# Estimates from a network trained on simulations for real and hypothetical materials (not first-principles results)

Q: What does ML-r2SCAN with HSE06 band edges give for Fe3Si on Si(110), with segregated N (remark: this method failed a lab check)?
A: The Schottky barrier to the conduction band is 0.45 eV.

Q: What does ML-r2SCAN with HSE06 band edges give for a Mo3Si/H-terminated diamond(110) stack (remark: this method failed a lab check)?
A: The Schottky barrier to the conduction band is 4.91 eV.

Q: What does ML-r2SCAN with HSE06 band edges give for an AuCu3/diamond(001) stack (remark: this method failed a lab check)?
A: The Schottky barrier to the conduction band is 4.44 eV.

Task: estimate the ML-r2SCAN with HSE06 band edges result for a VPt/β-Ga2O3(010) stack (remark: this method failed a lab check).
Answer: Schottky barrier to the conduction band 0.32 eV

Q: What does ML-r2SCAN with HSE06 band edges give for a Nb3Te/Si(001) stack (remark: this method failed a lab check)?
A: The Schottky barrier to the conduction band is 0.40 eV.

Task: estimate the ML-r2SCAN with HSE06 band edges result for a PdPb2/Ge(001) stack (remark: this method failed a lab check).
Answer: Schottky barrier to the conduction band 0.65 eV

Q: What does ML-r2SCAN with HSE06 band edges give for a Zr2Ga/GaN(000-1) stack (remark: this method failed a lab check)?
A: The Schottky barrier to the conduction band is 0.80 eV.

Q: What does ML-r2SCAN with HSE06 band edges give for Ru2P on Ga2AsP(110) (remark: this method failed a lab check)?
A: The Schottky barrier to the conduction band is 0.95 eV.

Task: estimate the ML-r2SCAN with HSE06 band edges result for Yb3Si5 on GaN(0001) (remark: this method failed a lab check).
Answer: Schottky barrier to the conduction band 0.91 eV

Q: What does ML-r2SCAN with HSE06 band edges give for a Fe3Si/Cd2SeTe(001) stack (remark: this method failed a lab check)?
A: The Schottky barrier to the conduction band is 0.07 eV.

Q: What does ML-r2SCAN with HSE06 band edges give for Zr3Si2 on ZnO(000-1) (remark: this method failed a lab check)?
A: The Schottky barrier to the conduction band is 0.13 eV.

Q: What does ML-r2SCAN with HSE06 band edges give for a Ru2P/AlGaN2(10-10) stack (remark: this method failed a lab check)?
A: The Schottky barrier to the conduction band is 1.81 eV.